Estimated by a model fitted to DFT

surrogate r²SCAN+rVV10 gives C2/m Sc2Si2O7(010) on P42/mnm ZnF2(110) a work per unit area to separate the interface into two free surfaces of 0.96 J/m².
surrogate r²SCAN+rVV10 predicts that P-421c Pd4S(001) on Pmc21 ScAlN2(110) [wurtzite (10-10)] (remark: this method failed a lab check: work of separation) has a work per unit area to separate the interface into two free surfaces of 2.31 J/m².
surrogate r²SCAN+rVV10 predicts that orthorhombic Pd3S(111) on a rhombohedral bismuth telluride (0001) substrate (remark: this method failed a lab check: work of separation) has a work per unit area to separate the interface into two free surfaces of 1.4 J/m².
surrogate r²SCAN+rVV10 gives hexagonal tantalum digermanide (10-11) on a cubic sodium(110) substrate a work per unit area to separate the interface into two free surfaces of 1.38 J/m².
surrogate r²SCAN+rVV10 predicts that Fm-3m Ir(110) on Fm-3m K2O(110) (remark: this method failed a lab check: work of separation) has a work per unit area to separate the interface into two free surfaces of 1.59 J/m².
surrogate r²SCAN+rVV10 predicts that orthorhombic chromium monoboride (010) on a cubic barium stannate (100) substrate (remark: this method failed a lab check: work of separation) has a work per unit area to separate the interface into two free surfaces of 3.64 J/m².
surrogate r²SCAN+rVV10 predicts that Fm-3m VN(100) on Pbam Ca2SnO4(111) (remark: this method failed a lab check: work of separation) has a work per unit area to separate the interface into two free surfaces of 1.34 J/m².
surrogate r²SCAN+rVV10 gives tetragonal Hf5Te4(110) on a cubic MgPd(111) substrate a work per unit area to separate the interface into two free surfaces of 1.64 J/m².
surrogate r²SCAN+rVV10 gives hexagonal Ta2AlC(0001) on an orthorhombic trinickel boride (011) substrate a work per unit area to separate the interface into two free surfaces of 5.46 J/m².
surrogate r²SCAN+rVV10 predicts that tetragonal pentamolybdenum trisilicide (110) on a cubic rubidium hydride (110) substrate (remark: this method failed a lab check: work of separation) has a work per unit area to separate the interface into two free surfaces of 1.17 J/m².
surrogate r²SCAN+rVV10 gives P-62m Pd2Si(10-10) on F-43m BeS(110) (remark: this method failed a lab check: work of separation) a work per unit area to separate the interface into two free surfaces of 0.76 J/m².
surrogate r²SCAN+rVV10 predicts that hexagonal molybdenum phosphide (0001) on a tetragonal platinum manganese (101) substrate has a work per unit area to separate the interface into two free surfaces of 4.29 J/m².
surrogate r²SCAN+rVV10 gives monoclinic bismuth oxide (10-1) on a tetragonal barium molybdate (112) substrate a work per unit area to separate the interface into two free surfaces of 0.44 J/m².
surrogate r²SCAN+rVV10 predicts that tetragonal niobium arsenide (001) on a tetragonal Ba2ZnN2(101) substrate (remark: this method failed a lab check: work of separation) has a work per unit area to separate the interface into two free surfaces of 2.09 J/m².
surrogate r²SCAN+rVV10 predicts that iron(110) on C-ended Ti3AlC(001) (remark: this method has passed no lab check, and failed one on pairs that react) has a reversible work per unit area to separate the interface into two free surfaces of 4.01 J/m².
surrogate r²SCAN+rVV10 gives osmium(0001) on magnesium fluoride (101) (remark: this method failed a lab check: a work of adhesion's change between two substrates) a reversible work per unit area to separate the interface into two free surfaces of 0.71 J/m².
surrogate r²SCAN+rVV10 gives Cmcm HfGe2(001) on P63/mmc Cd(0001) a work per unit area to separate the interface into two free surfaces of 1.27 J/m².
surrogate r²SCAN+rVV10 gives cubic ytterbium(100) on a tetragonal rubidium tetrafluoroaluminate (001) substrate (remark: this method failed a lab check: work of separation) a work per unit area to separate the interface into two free surfaces of 0.16 J/m².
surrogate r²SCAN+rVV10 predicts that tetragonal Ir3Si(001) on a cubic lanthanum stannate (100) substrate (remark: this method failed a lab check: work of separation) has a work per unit area to separate the interface into two free surfaces of 2.08 J/m².
surrogate r²SCAN+rVV10 predicts that tetragonal iron platinum (001) on a hexagonal BaAgP(0001) substrate (remark: this method failed a lab check: work of separation) has a work per unit area to separate the interface into two free surfaces of 0.82 J/m².
surrogate r²SCAN+rVV10 predicts that tetragonal titanium aluminide (101) on a monoclinic molybdenum dioxide (010) substrate has a work per unit area to separate the interface into two free surfaces of 3.42 J/m².
surrogate r²SCAN+rVV10 gives cubic sodium(111) on a cubic germanium telluride (100) substrate (remark: this method failed a lab check: work of separation) a work per unit area to separate the interface into two free surfaces of 0.76 J/m².
surrogate r²SCAN+rVV10 gives hexagonal hafnium diboride (0001) on a cubic TmIn3(111) substrate a work per unit area to separate the interface into two free surfaces of 3.58 J/m².
surrogate r²SCAN+rVV10 predicts that cubic ruthenium aluminide (110) on a cubic lanthanum monosulfide (100) substrate has a work per unit area to separate the interface into two free surfaces of 2.29 J/m².